These calculated values have been blurred a little, so none is exact.

[approximate r2SCAN meta-GGA] The metastable ε(0/+1) − E_v for the Ge–Si complex (Ge_La–Si_La) in hexagonal La2O3 (No. 164) is about 1.51 eV.
In the approximate r²SCAN (VASP, relaxed, k points: 4) description of the B-for-Si substitution at plane 1, site 1 (4-fold coordinated by Si) in a-Ni0.50Si0.50-on-Si contact sample 3, the Φ_Bn shift is about 0.1 eV.
What does approximate PBE0 give for the complex binding energy (N_O^-1 + V_O^-2 -> (N_O-V_O)^-3, > 0 is attractive) of the N–vacancy complex (N_O–V_O) in zircon-type ZrSiO4? about 0.1 eV.
The ΔE_v (Si0.125Ge0.875 relative to GaAs) for the junction between Si0.125Ge0.875 and GaAs (substrate: GaAs(110)), according to approximate HSE06+SOC, is about 0.5 eV.
At the approximate r2SCAN meta-GGA level, the lowest energy found at a separation of 4.28 Å relative to the nearest-neighbor pair (charge state -3) for F on O's site next to a vacancy of Hf in monoclinic HfO2 (P21/c) is 0.87 eV.
For the activation barrier for migration along the (0 1 0) plane (upper bound) of diffusion of interstitial Li in ordered ferroelectric Hf0.5Zr0.5O2 (No. 7, q=+1), approximate r2SCAN meta-GGA yields about 1.31 eV.
Turning to the Sb–H complex (Sb_Ge–H_i) in rutile GeO2, the approximate HSE06 hybrid DFT complex binding energy (neutral defects, > 0 is attractive) amounts to about -0.7 eV.
Approximate r2SCAN meta-GGA E_seg at the most stable site for Nb in Mo at 500 K: about -0.43 eV.
Approximate HSE06 hybrid DFT | the As–N complex (As_N–N_i) in Ga1 N1 (remark: As_N–N_i(+3) has rearranged away from the named sites) | metastable E_c − ε(+2/+3) | 1.24 eV
Evaluating the complex binding energy (neutral defects, > 0 is attractive) for the Ge–Ge complex (Ge_In–Ge_In) in bixbyite In2O3 with approximate HSE06 hybrid DFT gives about -0.20 eV.
For a system consisting of the junction between In0.3125Al0.4375Ga0.25As0.8125Sb0.1875 and In0.5Ga0.5As (substrate: InP(001)), the approximate HSE06+SOC ΔE_c (In0.5Ga0.5As relative to In0.3125Al0.4375Ga0.25As0.8125Sb0.1875) is -0.51 eV.
